{"formula": "Mo3Si/SiGe(100) Schottky junction", "xc": "ML-r2SCAN", "interfacial energy per unit area (γ_int) [J/m^2]": 1.48}
{"formula": "amorphous W–As (78 at.% W and 22 at.% As)", "xc": "an ML model of a learned potential", "density ρ [g/cm³]": 5.56}
{"formula": "SeMgS2", "sg": "No. 166", "xc": "ML-r2SCAN", "hole effective mass m_p* [m_0]": 0.93}
{"formula": "β-(In0.25Ga0.75)2O3/β-Al0.25In0.25Ga1.5O3 heterojunction, strained to β-AlIn0.25Ga0.75O3 (001)", "xc": "an ML model of a dielectric-dependent hybrid+SOC", "remark": "this method failed a lab check", "E_c(β-Al0.25In0.25Ga1.5O3) - E_c(β-In0.5Ga1.5O3) [eV]": 0.37}
{"formula": "Fe-Co-Ru compound Fe2Co9Ru", "sg": "No. 164", "case": "(10-11) slab", "xc": "ML-r2SCAN", "work function φ [eV]": 4.49}
{"formula": "ScAlGa4Co3P2", "sg": "No. 160", "xc": "ML-r2SCAN", "incompressibility [GPa]": 133}
{"formula": "Y2Zr2TaNbO12", "sg": "P2", "xc": "ML-PBE0", "static ε_r": 26.0}
{"formula": "titanium zirconium nitride Ti5ZrN6", "sg": "No. 164", "case": "(0001) slab", "xc": "an ML model of the study of adsorption in HSE06 (starting from r2SCAN's structures)", "CO adsorption energy (HSE06) [eV]": -1.66}
{"formula": "CaSnO3", "sg": "Pnma", "xc": "ML-r2SCAN and r2SCAN+rVV10", "static ε_r": 15.5}
{"formula": "Ca2SrTeO6", "sg": "No. 2", "case": "(110) slab", "xc": "ML-r2SCAN", "surface energy γ [J/m^2]": 1.06}
{"formula": "amorphous indium tin gallium oxide (In0.62Sn0.3Ga0.08O1.65)", "xc": "ML-r2SCAN+rVV10", "remark": "a learned potential made the glass", "energy of formation [eV atom⁻¹]": -1.79}
{"formula": "amorphous As92Al8 oxynitride with 20% N", "xc": "ML-HSE06", "remark": "a learned potential made the glass", "predicted E_g (with band tails) [eV]": 3.50}
{"formula": "KLi3In3GaSe6", "sg": "No. 2", "case": "(010) slab", "xc": "ML-r2SCAN+rVV10", "surface energy γ [J/m^2]": 0.43}
{"formula": "RaB8O13", "sg": "No. 60", "xc": "ML-evGW0", "predicted bandgap [eV]": 10.26}
{"formula": "cubic Cr(100)/cubic NiSi2(111) stack", "xc": "ML-r2SCAN+rVV10", "remark": "this method failed a lab check", "work of separation [J/m^2]": 3.08}
{"formula": "Ca2TeS", "sg": "No. 8", "case": "S_Ca defect", "xc": "ML-r2SCAN with HSE06 band edges", "remark": "further charges may be stable", "(1+/0) donor level above the valence band [eV]": 0.48}
{"formula": "ML InSe on a Ti(10-11) electrode", "xc": "ML-r2SCAN+rVV10 with HSE06 band edges", "remark": "this method failed a lab check", "electron Schottky barrier [eV]": 0.91}
{"formula": "Ir(001) on a rutile-type OsO2(110) substrate", "xc": "ML-r2SCAN+rVV10", "remark": "this method failed a lab check", "work of separation [J/m^2]": 2.71}
{"formula": "zirconium manganese silicide ZrMn2Si2", "sg": "No. 139", "xc": "ML-r2SCAN", "electrical resistivity at 300 K [μΩ cm]": 22.8}
{"formula": "amorphous Ta-Hf-O-N (cation ratio Ta:Hf = 63:37, N/(N+O) = 0.2)", "xc": "ML-r2SCAN+rVV10", "remark": "a learned potential made the glass", "density ρ [g/cm³]": 8.90}
{"formula": "barium lead oxide Ba3PbO", "sg": "No. 74", "xc": "ML-r2SCAN", "plasma frequency ω_p [eV]": 0.45}
{"formula": "Si with an amorphous Ta2Si2O9 overlayer", "xc": "ML-r2SCAN with hybrid band edges", "remark": "a learned potential made the glass; this method failed a lab check", "electron injection barrier [eV]": 1.07}
{"formula": "Al2In8GaP11", "sg": "Pna21", "xc": "ML-r2SCAN", "incompressibility [GPa]": 73}
{"formula": "Hg2Be3SeS4", "sg": "I-4m2", "case": "Be migration by the vacancy mechanism, charge: 2, path: the easiest", "xc": "ML-r2SCAN+rVV10 on a learned potential's paths", "migration barrier E_m [eV]": 1.34}